Properties predicted by machine learning for real and hypothetical materials (not calculations):

ML-r²SCAN run on SnPt3Ni(101) surface [Pnma, no. 62] finished: work function Φ = 4.9 eV
ML-r²SCAN run on AuCuHf2(101) surface [P4mm, no. 99] finished: work function Φ = 3.8 eV